Predictions of a model fitted to DFT for possibly hypothetical materials (not calculations):

melt-quenched amorphous Te0.6Se0.23As0.17 by ML-r2SCAN+rVV10 (remark: a learned potential made the glass) -> modulus of elasticity 17.8 GPa
melt-quenched amorphous B0.74Si0.14Ge0.12Ox by ML-r2SCAN+rVV10 (remark: a learned potential made the glass) -> modulus of elasticity 30.7 GPa
melt-quenched amorphous Te0.71Ga0.12Ge0.09In0.08 by ML-r2SCAN+rVV10 (remark: a learned potential made the glass) -> modulus of elasticity 23.1 GPa
amorphous Ti67La27Si6 oxide by ML-r2SCAN+rVV10 (remark: a learned potential made the glass) -> modulus of elasticity 104 GPa
melt-quenched amorphous Al0.73Zr0.17Ta0.1Ox by ML-r2SCAN+rVV10 (remark: a learned potential made the glass) -> modulus of elasticity 149 GPa
melt-quenched amorphous Si0.43S0.34As0.23 by ML-r2SCAN+rVV10 (remark: a learned potential made the glass) -> modulus of elasticity 36.5 GPa
melt-quenched amorphous Ta0.42Hf0.29Zr0.29Ox by ML-r2SCAN+rVV10 (remark: a learned potential made the glass) -> modulus of elasticity 120 GPa
melt-quenched amorphous Sb0.5Se0.26Te0.24 by ML-r2SCAN+rVV10 (remark: a learned potential made the glass) -> modulus of elasticity 22.1 GPa
amorphous Al28Te56S16 by ML-r2SCAN+rVV10 (remark: a learned potential made the glass) -> modulus of elasticity 24.9 GPa
amorphous Zn49W22Ge19Si10 oxide by ML-r2SCAN+rVV10 (remark: a learned potential made the glass) -> modulus of elasticity 62 GPa
melt-quenched amorphous SiNH (atomic ratio Si:N:H = 30:63:7, density 3.674 g/cm³) by ML-r2SCAN+rVV10 (remark: a learned potential made the glass) -> modulus of elasticity 465 GPa
a-Co0.58Si0.19B0.15Al0.08 by ML-r²SCAN (remark: a learned potential made the glass; the modulus is about 15% above a fully relaxed glass's) -> modulus of elasticity 189 GPa
melt-quenched amorphous Se0.52Sb0.28Ge0.2 by ML-r2SCAN+rVV10 (remark: a learned potential made the glass) -> modulus of elasticity 22.3 GPa
melt-quenched amorphous silicon magnesium aluminum yttrium oxynitride (Si0.44Mg0.22Al0.17Y0.17O1.171N0.293) by ML-r2SCAN+rVV10 (remark: a learned potential made the glass) -> modulus of elasticity 121 GPa
amorphous Hf53Ta38In9 oxide by ML-r2SCAN+rVV10 (remark: a learned potential made the glass) -> modulus of elasticity 124 GPa
melt-quenched amorphous Hf0.36Ca0.35Al0.22Sc0.07Ox by ML-r2SCAN+rVV10 (remark: a learned potential made the glass) -> modulus of elasticity 110 GPa
amorphous Si21Te62Se17 by ML-r2SCAN+rVV10 (remark: a learned potential made the glass) -> modulus of elasticity 15.5 GPa
melt-quenched amorphous Se0.95S0.05 by ML-r2SCAN+rVV10 (remark: a learned potential made the glass) -> modulus of elasticity 11.3 GPa
melt-quenched amorphous Ge0.44Se0.3Te0.26 by ML-r2SCAN+rVV10 (remark: a learned potential made the glass) -> modulus of elasticity 25.7 GPa
amorphous Sb29Sn39Ag32 by ML-r2SCAN+rVV10 (remark: a learned potential made the glass) -> modulus of elasticity 42.0 GPa
melt-quenched amorphous Se0.72As0.24Ge0.04 by ML-r2SCAN+rVV10 (remark: a learned potential made the glass) -> modulus of elasticity 13.6 GPa
melt-quenched amorphous Sn0.81Hf0.12Ga0.07Ox by ML-r2SCAN+rVV10 (remark: a learned potential made the glass) -> modulus of elasticity 132 GPa
melt-quenched amorphous In0.71Zn0.18Hf0.07Sn0.04Ox by ML-r2SCAN+rVV10 (remark: a learned potential made the glass) -> modulus of elasticity 110 GPa
melt-quenched amorphous Te0.44As0.26Sb0.17Ga0.13 by ML-r2SCAN+rVV10 (remark: a learned potential made the glass) -> modulus of elasticity 24.9 GPa